formula; symmetry; case; functional; remark; result
TaC–CdZnTe2(001) interface; -; -; ML-r2SCAN; -; γ_int 1.32 J m-2
amorphous Si49Al31Mg20 oxide; -; -; ML-r2SCAN; a learned potential made the glass; energy of formation -2.98 eV atom⁻¹
Gd3Au2; Pbam; -; ML-r2SCAN; -; bulk modulus K 67 GPa
CdCu2Rh2Ca3Sb4; P-4m2; (203)-oriented surface; ML-r2SCAN+rVV10; -; surface formation energy 1.03 J m-2
Mo5Si3–Ga2AsP(001) interface; -; -; ML-r2SCAN; -; γ_int 1.50 J m-2
AlNaO2; R-3m; interstitial Na (Na_i) diffusion, ion charge: 1, path: the easiest; ML-HSE06 on a learned potential's paths; -; migration energy 0.42 eV
La2Y7In2Co8; P4/mmm; -; ML-r2SCAN; -; modulus of elasticity in shear 38.4 GPa
Ru; P63/mmc; dilute Se solute; ML-r2SCAN; -; heat of solution ΔH_sol from the pure element 1.92 eV
Cmcm DyCl3(010) on Fm-3m HfO2(110); -; -; ML-r2SCAN+rVV10; this method failed a lab check; W_sep 0.39 J m-2
Rb2Cs2TeO5; P-3m1; -; ML-r2SCAN; -; formation enthalpy -1.52 eV atom⁻¹
K2Li4Si3Te9; P-6m2; (0001) surface; ML-r2SCAN+rVV10; -; E_vac − E_VBM 3.88 eV
amorphous SiO2/HfO2 with an oxide layer of 75% Pr and 25% Sr; -; -; ML-r2SCAN; "a learned potential made the glass; this method failed a lab check; the HfO2 is largely crystalline"; V_t shift -0.798 V